A machine-learned model estimated all of the following values to approximate the stated functional; they are not calculations or measurements. Some random noise has been added.

The predicted segregation energy (negative when the best interface site is more stable than a site inside the semiconductor) for a single Sn atom replacing Si at the buried interface of Ti-covered Si(110) (remark: an idealized interface), using ML-r²SCAN, is about -0.44 eV.
Based on ML-r²SCAN, the segregation energy (final minus initial energy as the dopant leaves the semiconductor interior for the best interface site) for Pd5B2 on Si(111) with interstitial Cu at the interface (remark: an idealized interface) is estimated at -1.3 eV.
Entry for the Mn interstitial at the interface that Si(001) forms with a-HfTiO4 (remark: an idealized interface; a learned potential made the glass): ML-r²SCAN bulk-to-interface transfer energy (dopant energy at the best interface site minus that in the semiconductor) = about 0.3 eV.
The entry for the S-on-Ge substitution sitting between the ScNi2Ga film and the Ge(001) surface (remark: an idealized interface) records the ML-r²SCAN dopant segregation energy as -2.36 eV.
Turning to one Ta atom in an interstitial position at the interface between YGa2 and SiGe(110) (remark: an idealized interface), the ML-r²SCAN segregation energy (final minus initial energy as the dopant leaves the semiconductor interior for the best interface site) amounts to -1.3 eV.
Within the ML-r²SCAN approximation, the segregation energy per dopant atom for a single Hf interstitial at the buried interface of Ni3Ge-covered Si(001) (remark: an idealized interface) takes the value -3.1 eV.
In the ML-r²SCAN description of one N atom in an interstitial position at the buried interface of Ni3Si-covered Ge(110) (remark: an idealized interface), the minimum segregation energy (interface minus semiconductor interior, at the most favourable site) is -1.0 eV.
For an extra H atom between lattice sites where BaGe6 meets Si(110) (remark: an idealized interface), the segregation energy (negative when the best interface site is more stable than a site inside the semiconductor) expected from ML-r²SCAN is -0.84 eV.
